Machine-learning estimates, not calculations

We ran estimated r2SCAN+rVV10 on Pmmn TaNi3(010) on P6/mmm TaB2(10-12) and found that its W_sep is 5.19 J m⁻².
We ran estimated r2SCAN+rVV10 on Y-terminated YB2(11−21) with a Co(0001) overlayer (remark: this method has passed no lab check, and failed one on pairs that react) and found that its W_sep is 2.34 J m⁻².
When P63/m Si3N4(10-10) on Pnnm OsP2(010) is calculated with estimated r2SCAN+rVV10, the W_sep is 1.8 J m⁻².
We ran estimated r2SCAN+rVV10 on Fm-3m Cu(111) on P6/mmm MgB2(0001) and found that its W_sep is 3.98 J m⁻².
When R32 Ni3Se2(11-20) on Fm-3m ZrO2(110) is calculated with estimated r2SCAN+rVV10 (remark: this method failed a lab check: work of separation), the W_sep is 1.77 J m⁻².
When Fd-3m PrPt2(111) on Pnnm CrB4(001) is calculated with estimated r2SCAN+rVV10, the W_sep is 3.71 J m⁻².
We ran estimated r2SCAN+rVV10 on Cmcm LaRh(010) on Pm-3m TiIr3(110) and found that its W_sep is 3.59 J m⁻².
We ran estimated r2SCAN+rVV10 on P21/m Ir4Si5(100) on P63mc Ru7B3(0001) and found that its W_sep is 4.1 J m⁻².
We ran estimated r2SCAN+rVV10 on Pmmn Cu3Ge(001) on P63/mmc Ti2GaN(0001) and found that its W_sep is 4.13 J m⁻².
When Pnma IrSi(010) on P6/mmm NdGa2(10-11) is calculated with estimated r2SCAN+rVV10, the W_sep is 2.92 J m⁻².
When P63/mmc Ti2InN(10-10) on Pm-3m Sc3InN(110) is calculated with estimated r2SCAN+rVV10, the W_sep is 1.52 J m⁻².
We ran estimated r2SCAN+rVV10 on P63/mmc Cd(0001) on P-3m1 BaMg2Bi2(0001) (remark: this method failed a lab check: work of separation) and found that its W_sep is 0.79 J m⁻².
We ran estimated r2SCAN+rVV10 on Pnnm CaCl2(010) on P4/nmm LaCuOSe(102) and found that its W_sep is 0.66 J m⁻².
We ran estimated r2SCAN+rVV10 on P63mc BeO(10-10) on P-31m CaSb2O6(10-12) and found that its W_sep is 0.97 J m⁻².
We ran estimated r2SCAN+rVV10 on Pm-3m LaCd(100) on R-3m CuGaO2(01-12) (remark: this method failed a lab check: work of separation) and found that its W_sep is 1.85 J m⁻².
We ran estimated r2SCAN+rVV10 on P63/mcm Hf5Si3(10-11) on R-3m RbSmO2(0001) (remark: this method failed a lab check: work of separation) and found that its W_sep is 0.45 J m⁻².
When LaB6(111) with a Cd(0001) overlayer is calculated with estimated r2SCAN+rVV10 (remark: this method has passed no lab check, and failed one on pairs that react), the W_sep is 0.94 J m⁻².
When I4/mcm Ir3Si(101) on Fm-3m ZrB12(111) is calculated with estimated r2SCAN+rVV10, the W_sep is 5.34 J m⁻².
We ran estimated r2SCAN+rVV10 on I4/m Ti5Se4(100) on P-3m1 MgBr2(0001) (remark: this method failed a lab check: work of separation) and found that its W_sep is 0.21 J m⁻².
We ran estimated r2SCAN+rVV10 on R-3m As(0001) on P-3m1 Ge2Sb2Te5(0001) (remark: this method failed a lab check: work of separation) and found that its W_sep is 0.28 J m⁻².
When R-3m KErS2(0001) on R-3m SrCN2(11-20) is calculated with estimated r2SCAN+rVV10, the W_sep is 0.32 J m⁻².
When I4/m Nb5Se4(110) on I4/mcm Ni2B(110) is calculated with estimated r2SCAN+rVV10, the W_sep is 2.43 J m⁻².
We ran estimated r2SCAN+rVV10 on I4/mmm SrGa4(101) on Pbam Ca2SnO4(010) (remark: this method failed a lab check: work of separation) and found that its W_sep is 2.04 J m⁻².
We ran estimated r2SCAN+rVV10 on I4/mcm Ta2Si(101) on R-3 Pd20Te7(01-12) and found that its W_sep is 3.61 J m⁻².